Estimated by a model fitted to DFT

## R-3m MoB2(10-11)/Fm-3m CaSe(100)
ML-r2SCAN+rVV10 results
remark: this method failed a lab check: work of separation
W_sep: 1.16 J m-2

## Cmcm ZrSi(001)/Pm-3n Mo3Si(110)
ML-r2SCAN+rVV10 results
W_sep: 3.83 J m-2

## C2/m Ga2O3(100) on I-42d CuGaSe2(101)
ML-r2SCAN+rVV10 results
W_sep: 0.41 J m-2

## P4mm BaTiO3(210)/R-3m RbNdS2(10-14)
ML-r2SCAN+rVV10 results
W_sep: 1.36 J m-2

## Cmcm Fe3Al2Si4(010)/Pm-3m PdCu3(110)
ML-r2SCAN+rVV10 results
W_sep: 4.02 J m-2

## Pm-3m LaCd(100)/I4/mcm Ni2B(101)
ML-r2SCAN+rVV10 results
W_sep: 3.63 J m-2

## Pnma TcP3(100)/R-3c Al2O3(01-12)
ML-r2SCAN+rVV10 results
W_sep: 0.81 J m-2

## I4_1/amd Sn(110)/R-3m MoB2(10-14)
ML-r2SCAN+rVV10 results
W_sep: 1.99 J m-2